# Properties predicted by machine learning for known or invented materials

1. YLaGeS4 (Pc, monoclinic): ML-r2SCAN+rVV10 energy separation to the next conduction band 0.43 eV